Estimated by a model fitted to DFT

[ML-predicted r2SCAN+rVV10] KAgO(101) (I4/mmm) covered by PrB6(111) (Pm-3m) (remark: this method failed a lab check: work of separation): work of separation = 0.6 J/m²
[ML-predicted r2SCAN+rVV10] K(110)/ZrSiO4(100) stack (remark: this method failed a lab check: a work of adhesion's change between two substrates): work of separation = 0.7 J/m²
[ML-predicted r2SCAN+rVV10] Fm-3m ScSb(100) on I41/a BaMoO4(101) (remark: this method failed a lab check: work of separation): work of separation = 0.5 J/m²
[ML-predicted r2SCAN+rVV10] LuRh2(100) (Fd-3m) covered by TiAl3(001) (I4/mmm): work of separation = 4.4 J/m²